Surrogate-model predictions for real and hypothetical materials (not calculations):

We ran ML-r²SCAN+rVV10 with HSE06 band edges on the Ni(111)–β-NaFeO2-type MgSiN2(100) interface and found that its electron barrier height is 3.3 eV.

When the La(111)–γ-LiAlO2-type LiAlO2(100) interface is calculated with ML-r²SCAN+rVV10 with HSE06 band edges, the electron barrier height is 1.3 eV.

We ran ML-r²SCAN+rVV10 with HSE06 band edges on the Cu3Au(111)–Zr-terminated orthorhombic perovskite-type SrZrO3(010) interface and found that its electron barrier height is 2.2 eV.

When the Ti(0001)–lithium niobate-type LiTaO3(11−20) interface is calculated with ML-r²SCAN+rVV10 with HSE06 band edges, the electron barrier height is 0.9 eV.

We ran ML-r²SCAN+rVV10 with HSE06 band edges on the La(001)–rock salt-type CaO(110) interface and found that its electron barrier height is 1.1 eV.

When the Fe(110)–ilmenite-type ZnTiO3(0001) interface is calculated with ML-r²SCAN+rVV10 with HSE06 band edges, the electron barrier height is 1.4 eV.

We ran ML-r²SCAN+rVV10 with HSE06 band edges on the Cd(0001)–SiO2(110) (rutile type) interface and found that its electron barrier height is 2.5 eV.

We ran ML-r²SCAN+rVV10 with HSE06 band edges on the Cr(110)–calcite-type MgCO3(10−14) interface and found that its electron barrier height is 2.3 eV.

When the Au(111)–rock salt-type NaCl(001) interface is calculated with ML-r²SCAN+rVV10 with HSE06 band edges, the electron barrier height is 3.7 eV.

When Pt3Sn(111) on Ta2O5(111) (B-type pentoxide structure) is calculated with ML-r²SCAN+rVV10 with HSE06 band edges, the electron barrier height is 1.5 eV.

We ran ML-r²SCAN+rVV10 with HSE06 band edges on the Sn(100)–Zr-terminated orthorhombic perovskite-type SrZrO3(010) interface and found that its electron barrier height is 1.7 eV.

We ran ML-r²SCAN+rVV10 with HSE06 band edges on Ir(111) on LiNbO3(11−20) (lithium niobate structure) and found that its electron barrier height is 1.4 eV.

When Fe(110) on ZnO(10−10) (wurtzite structure) is calculated with ML-r²SCAN+rVV10 with HSE06 band edges, the electron barrier height is -0.1 eV.

We ran ML-r²SCAN+rVV10 with HSE06 band edges on Ag(111) on Li2O(111) (antifluorite structure) and found that its electron barrier height is 5.1 eV.

We ran ML-r²SCAN+rVV10 with HSE06 band edges on the Co(0001)–rutile-type ZnF2(110) interface and found that its electron barrier height is 1.7 eV.

We ran ML-r²SCAN+rVV10 with HSE06 band edges on the CuPd(110)–wurtzite-type BeO(10−10) interface and found that its electron barrier height is 5.6 eV.

We ran ML-r²SCAN+rVV10 with HSE06 band edges on the Ag(111)–scheelite-type SrMoO4(112) interface and found that its electron barrier height is 1.1 eV.

We ran ML-r²SCAN+rVV10 with HSE06 band edges on the NiAl(110)–rhombohedral oxyfluoride-type YOF(0001) interface and found that its electron barrier height is 2.8 eV.

When the Mg(0001)–Pb-terminated tetragonal perovskite-type PbTiO3(100) interface is calculated with ML-r²SCAN+rVV10 with HSE06 band edges, the electron barrier height is 0.8 eV.

We ran ML-r²SCAN+rVV10 with HSE06 band edges on the Pb(001)–rutile-type ZnF2(100) interface and found that its electron barrier height is 0.3 eV.

We ran ML-r²SCAN+rVV10 with HSE06 band edges on the W(110)–scheelite-type PbWO4(101) interface and found that its electron barrier height is 1.6 eV.

When the Ni(111)–BaO-terminated cubic perovskite-type BaSnO3(001) interface is calculated with ML-r²SCAN+rVV10 with HSE06 band edges, the electron barrier height is -0.2 eV.

When the Na(110)–wolframite-type InTaO4(010) interface is calculated with ML-r²SCAN+rVV10 with HSE06 band edges, the electron barrier height is 1.3 eV.

We ran ML-r²SCAN+rVV10 with HSE06 band edges on the Cu(111)–wurtzite-type BeO(11−20) interface and found that its electron barrier height is 5.2 eV.